formula  symmetry  functional  estimated band gap [eV]
Fe3TaW4  Pmmm  ML-DFT (r2SCAN)  0.0
MgS2Si3  R-3m  ML-DFT (r2SCAN)  1.0
Fe2ZrO5  P21/c  ML-DFT (r2SCAN)  1.5
C7H2Ag2O6  C2/c  ML-r²SCAN+rVV10  1.9